ML-r2SCAN+U shifted to the HSE06 gap gives Ni$_{2}$ZrO$_{4}$ (space group #42) a birefringence at 589 nm of 0.06.

ML-r2SCAN+rVV10 shifted to the HSE06 gap predicts that Mg$_{2}$Ga$_{2}$Te$_{3}$S$_{2}$ (space group #164) has a birefringence at 589 nm of 0.20.